Machine-learning estimates, not calculations

Crystal, Functional, Remark, Work of separation [J/m²]
Pt3Sn(111) on VSi2(0001) (C40 structure), estimated r2SCAN+rVV10, "this method has passed no lab check, and failed one on pairs that react", 3.69
Zr₂InN(0001) [P6₃/mmc] on top of Sb₂Se₃(100) [Pnma], estimated r2SCAN+rVV10, this method failed a lab check: work of separation, 3.02
AgLaOS(001) [P4/nmm] on top of BaCu₂S₂(100) [Pnma], estimated r2SCAN+rVV10, -, 1.63
Bi(011̄2) [R3̄m] on top of YOF(0001) [R3̄m], estimated r2SCAN+rVV10, this method failed a lab check: work of separation, 0.21